Properties predicted by machine learning for real and hypothetical materials.

Task: estimate the ML-DFT-r2SCAN result for U2Zn3C4 (space group P3m1, #156).
Answer: optical absorption per unit volume of a small spherical particle in water between 400 and 700 nm 14.5 μm²/μm³

Q: What does ML-DFT-r2SCAN give for Zr7Al8VAg7P (space group Cm, #8)?
A: The optical absorption per unit volume of a small spherical particle in water between 400 and 700 nm is 14.5 μm²/μm³.

Q: What does ML-DFT-r2SCAN give for ZrV36Ni3AgGe (space group Cmmm)?
A: The optical absorption per unit volume of a small spherical particle in water between 400 and 700 nm is 11.2 μm²/μm³.

Task: estimate the ML-DFT-r2SCAN result for Y3MgPd12 (space group P2/c, #13).
Answer: optical absorption per unit volume of a small spherical particle in water between 400 and 700 nm 11.7 μm²/μm³

Task: estimate the ML-DFT-r2SCAN result for Ti4Al4Zn9Cu (space group Cm, #8).
Answer: optical absorption per unit volume of a small spherical particle in water between 400 and 700 nm 13.0 μm²/μm³

Q: What does ML-DFT-r2SCAN give for Th3MnSi5 (space group P-62m, #189)?
A: The optical absorption per unit volume of a small spherical particle in water between 400 and 700 nm is 12.4 μm²/μm³.

Q: What does ML-DFT-r2SCAN give for MgAl3In4Pt4 (space group C2/m)?
A: The optical absorption per unit volume of a small spherical particle in water between 400 and 700 nm is 22.3 μm²/μm³.

Task: estimate the ML-DFT-r2SCAN result for V4CrCo16Si (space group F-43m, #216).
Answer: optical absorption per unit volume of a small spherical particle in water between 400 and 700 nm 9.1 μm²/μm³

Q: What does ML-DFT-r2SCAN give for Ba2Ti (space group I4/mmm, #139)?
A: The optical absorption per unit volume of a small spherical particle in water between 400 and 700 nm is 29.8 μm²/μm³.

Task: estimate the ML-DFT-r2SCAN result for NdAl2NiPt (space group I4/mcm, #140).
Answer: optical absorption per unit volume of a small spherical particle in water between 400 and 700 nm 22.0 μm²/μm³

Task: estimate the ML-r²SCAN+rVV10 result for Lu4Se3 (space group R-3m, #166).
Answer: optical absorption per unit volume of a small spherical particle in water between 400 and 700 nm 36.9 μm²/μm³

Task: estimate the ML-DFT-r2SCAN result for Y13Cu6Al (space group R-3m, #166).
Answer: optical absorption per unit volume of a small spherical particle in water between 400 and 700 nm 22.9 μm²/μm³

Task: estimate the ML-DFT-r2SCAN result for Ca3As4Ge4 (space group C2/m, #12).
Answer: optical absorption per unit volume of a small spherical particle in water between 400 and 700 nm 8.86 μm²/μm³

Task: estimate the ML-DFT-r2SCAN result for Y2CuTaBi6 (space group P4mm, #99).
Answer: optical absorption per unit volume of a small spherical particle in water between 400 and 700 nm 12.6 μm²/μm³

Q: What does ML-DFT-r2SCAN give for Al4Fe4SbPt4 (space group Fmmm)?
A: The optical absorption per unit volume of a small spherical particle in water between 400 and 700 nm is 16.4 μm²/μm³.

Task: estimate the ML-DFT-r2SCAN result for HfNb4 (space group C2/m, #12).
Answer: optical absorption per unit volume of a small spherical particle in water between 400 and 700 nm 15.5 μm²/μm³